crystal; symmetry; system; functional; migration barrier [eV]
CaO; Fm-3m; interstitial Ca (Ca_i) diffusion, ion charge: 2, path: the easiest; ML-r2SCAN on a learned potential's paths; 0.78
La2ScAlO6; R-3; migration of the La vacancy, ion charge: 2, path: the easiest; ML-r2SCAN+U on a learned potential's paths; 3.81
CoCuO2; R-3m; migration of the O vacancy, path: the easiest; ML-r2SCAN+U on a learned potential's paths; 3.17
Fe5Si8B4Mo3Ru10; P4/mmm; migration of the Mo vacancy, path: the easiest; ML-r2SCAN on a learned potential's paths; 3.08
Cu2ZnGeS4; I-4; migration of the Cu vacancy, ion charge: 1, path: the easiest; ML-r2SCAN on a learned potential's paths; 1.03
BGaN2; P-4m2; interstitial Ga (Ga_i) diffusion, ion charge: 3, path: the easiest; ML-HSE06 on a learned potential's paths; 0.97
Ti6InNiN; P4/mmm; migration of the Ni vacancy, path: the easiest; ML-r2SCAN on a learned potential's paths; 2.01
Tl3TaO4; Imm2; migration of the Tl vacancy, ion charge: 2, path: the easiest; ML-r2SCAN on a learned potential's paths; 0.39
YP5; P21/m; migration of the Y vacancy, ion charge: 3, path: the easiest; ML-r2SCAN on a learned potential's paths; 1.77
MgCr4NiO14; Pm; migration of the O vacancy, ion charge: -2, path: the easiest; ML-r2SCAN on a learned potential's paths; 0.87
Ti3V2Ge3; P63/mcm; V migration by the interstitial mechanism, path: the easiest; ML-r2SCAN on a learned potential's paths; 0.72
Ba2Mn2OS2F2; I4/mmm; F migration by the vacancy mechanism, charge: -1, path: the easiest; ML-r2SCAN on a learned potential's paths; 0.55
YMn3Al4O12; Im-3; Al migration by the vacancy mechanism, charge: 2, path: the easiest; ML-r2SCAN on a learned potential's paths; 3.06
ScCu2In; Fm-3m; interstitial Cu (Cu_i) diffusion, path: the easiest; ML-r2SCAN on a learned potential's paths; 0.05
Pb4Sn3HfO12; C2/m; migration of the Pb vacancy, ion charge: 2, path: the easiest; ML-HSE06 on a learned potential's paths; 2.81
Dy4SnTe3; Pmmm; interstitial Dy (Dy_i) diffusion, path: the easiest; ML-r2SCAN on a learned potential's paths; 0.75
Sc5Ag3; C2/m; migration of the Sc vacancy, path: the easiest; ML-r2SCAN on a learned potential's paths; 0.58
Sr2CoSbO6; C2/m; migration of the Sr vacancy, ion charge: 2, path: the easiest; ML-HSE06 on a learned potential's paths; 2.78
Li2Ti2Sb2O; I4/mmm; migration of the O vacancy, path: the easiest; ML-r2SCAN on a learned potential's paths; 2.11
PbS; Pbcm; migration of the Pb vacancy, ion charge: 2, path: the easiest; ML-r2SCAN+rVV10 on a learned potential's paths; 0.89
BaGa4O7; C2/c; interstitial Ba (Ba_i) diffusion, ion charge: 2, path: the easiest; ML-HSE06 on a learned potential's paths; 0.60
Ni(AsF6)F; Imma; Ni migration by the vacancy mechanism, charge: 2, path: the easiest; ML-r2SCAN on a learned potential's paths; 1.54
ordered BaHf0.25Zr0.75O3; I4mm; migration of the Ba vacancy, ion charge: 2, path: the easiest; ML-r2SCAN on a learned potential's paths; 3.82
K5RbPt2N2O10; P4; Rb migration by the vacancy mechanism, charge: 1, path: the easiest; ML-HSE06 on a learned potential's paths; 0.76